Estimates, from a fitted model

ML-estimated bandgap [eV]
Na<sub>5</sub>YZnSe<sub>5</sub> 2.69
In2O2.84Te0.16 2.83
B2Te3 1.58
rhombohedral BaCo<sub>2</sub>As<sub>1.87</sub>V<sub>0.13</sub>O<sub>8</sub> (R-3, No. 148) 2.73
La<sub>4</sub>SbGaS<sub>9</sub> 2.27
Li<sub>1.6</sub>Ag<sub>0.4</sub>ZnSnS<sub>4</sub> 2.49
Ba<sub>2.94</sub>Sr<sub>0.06</sub>Bi<sub>6</sub>PbSe<sub>13</sub> 0.51
KPt<sub>2</sub>PrO<sub>6</sub> 1.54